Approximate values from a learned model for possibly hypothetical materials (not calculations).

Calculations on NiCr2O6 (space group Amm2) with ML-HSE06 yield a birefringence of 0.498. Calculations on Zn2V3O8 (space group P1) with ML-r2SCAN+U and HSE06 yield a birefringence of 0.403. With ML-r2SCAN, we obtain for Li3GaSiO5 (space group Pna21) a birefringence of 0.025. Calculations on CsNaS (space group Pnma) with ML-r2SCAN and r2SCAN+rVV10 yield a birefringence of 0.034. Calculations on Y3GaO6 (space group Cmc21) with ML-r2SCAN and HSE06 yield a birefringence of 0.034. Calculations on orthorhombic lithium titanyl phosphate with ML-HSE06 yield a birefringence of 0.129. Calculations on Zn2CO4 (space group Fd-3m) with ML-HSE06 yield a birefringence of 0.016. Calculations on BaZr(AsO4)2 (space group C2/m) with ML-r2SCAN yield a birefringence of 0.055. With ML-HSE06, we obtain for Ni3O2(MgO3) (space group P21/c) a birefringence of 0.416. Calculations on CsVOF3 (space group Pbam) with ML-r2SCAN+U and HSE06 yield a birefringence of 0.107. With ML-r2SCAN, we obtain for strontium indium sulfide (space group Pnma) a birefringence of 0.111. With ML-HSE06, we obtain for Ho3GaO6 (space group Cmc21) a birefringence of 0.032. Calculations on Ge3SrO7 (space group P21/m) with ML-HSE06 yield a birefringence of 0.029. Calculations on AlGaOSe2 (space group Pbcm) with ML-r2SCAN yield a birefringence of 0.300. With ML-PBEsol+U, on the structure from r2SCAN, of the electrons alone, at long wavelengths, we obtain for Lu3W2V3N12 (space group Ia-3d) a birefringence of 0.008. Calculations on CrSbRhW3O14 (space group P21/c) with ML-r2SCAN+U and PBEsol+U yield a birefringence of 0.261.